# Properties predicted by machine learning

## Zr3Pd4Sb2As2 (I-42m)
ML-DFT-r2SCAN results
predicted V(∂Eg^dir/∂V): -0.85 eV

## NaHC4O4F2 (Pbcm)
ML-r²SCAN+rVV10 results
predicted V(∂Eg^dir/∂V): 0.74 eV

## Tl2Pt3Se4 (Fmmm)
ML-r²SCAN+rVV10 results
predicted V(∂Eg^dir/∂V): 2.83 eV

## Mg2NiWO6 (P21/c)
ML-DFT-r2SCAN results
predicted V(∂Eg^dir/∂V): 1.42 eV

## La2MnGa3N6 (Fmm2)
ML-DFT-r2SCAN results
predicted V(∂Eg^dir/∂V): -0.47 eV

## ordered Sr0.5Ca1.5Sn (Pmc21)
ML-DFT-r2SCAN results
predicted V(∂Eg^dir/∂V): 1.73 eV

## RbMnCl3 (Pm-3m)
ML-r²SCAN+U results
predicted V(∂Eg^dir/∂V): 0.20 eV

## AlBi2Sb3S7 (P-4m2)
ML-r²SCAN+rVV10 results
predicted V(∂Eg^dir/∂V): 2.28 eV

## La3Lu2CuSiS10 (P63)
ML-DFT-r2SCAN results
predicted V(∂Eg^dir/∂V): 1.27 eV

## KMnCo2GeO5 (P4/nmm)
ML-r²SCAN+U results
predicted V(∂Eg^dir/∂V): 0.34 eV

## BiCr3(BO3)4 (R32)
ML-r²SCAN+U results
predicted V(∂Eg^dir/∂V): -3.37 eV

## orthorhombic LaCrO3
ML-DFT-r2SCAN results
predicted V(∂Eg^dir/∂V): -0.53 eV

## C13H7CdNbO5 (P-1)
ML-r²SCAN+rVV10 results
predicted V(∂Eg^dir/∂V): 1.37 eV

## Bi4CaTe7 (P-3m1)
ML-r²SCAN+rVV10 results
predicted V(∂Eg^dir/∂V): 3.23 eV

## Ba5HfW2S13 (Cc)
ML-r²SCAN+rVV10 results
predicted V(∂Eg^dir/∂V): 1.94 eV

## Hg2SeF4 (C2/c)
ML-r²SCAN+U results
predicted V(∂Eg^dir/∂V): 1.06 eV

## MgTiSeO6 (P-31c)
ML-DFT-r2SCAN results
predicted V(∂Eg^dir/∂V): -1.41 eV

## Ca2GaAsSe5 (Cmc21)
ML-r²SCAN+rVV10 results
predicted V(∂Eg^dir/∂V): -0.64 eV

## CuSrF4 (P4/mmm)
ML-DFT-r2SCAN results
predicted V(∂Eg^dir/∂V): 0.21 eV

## Ca5Sb4 (Cmce)
ML-r²SCAN+rVV10 results
predicted V(∂Eg^dir/∂V): 1.40 eV

## Fr2RuO2F4 (C2/m)
ML-DFT-r2SCAN results
predicted V(∂Eg^dir/∂V): 0.36 eV

## Ba2SiTe4 (P21/m)
ML-r²SCAN+rVV10 results
predicted V(∂Eg^dir/∂V): 1.94 eV

## CdBe2Se3 (Cc)
ML-r²SCAN+rVV10 results
predicted V(∂Eg^dir/∂V): -3.48 eV

## Ho3AlO6 (Cmc21)
ML-DFT-r2SCAN results
remark: 4f levels left out
predicted V(∂Eg^dir/∂V): -4.24 eV

## Sr4Rh2RuO9 (P321)
ML-DFT-r2SCAN results
predicted V(∂Eg^dir/∂V): 0.12 eV

## Na2MgCr2O8 (Amm2)
ML-DFT-r2SCAN results
predicted V(∂Eg^dir/∂V): 0.05 eV

## K2Cr2O7 (C2/c)
ML-DFT-r2SCAN results
predicted V(∂Eg^dir/∂V): 0.13 eV

## NaNdGeO4 (Pnma)
ML-DFT-r2SCAN results
remark: 4f levels left out
predicted V(∂Eg^dir/∂V): -3.53 eV

## GeBiTe2PbAuS3 (Cmcm)
ML-r²SCAN+rVV10 results
predicted V(∂Eg^dir/∂V): 2.79 eV

## BiCoO3 (Pnma)
ML-r²SCAN+U results
predicted V(∂Eg^dir/∂V): 0.17 eV

## Ge8H4CuN2O4 (Pnma)
ML-r²SCAN+rVV10 results
predicted V(∂Eg^dir/∂V): 1.17 eV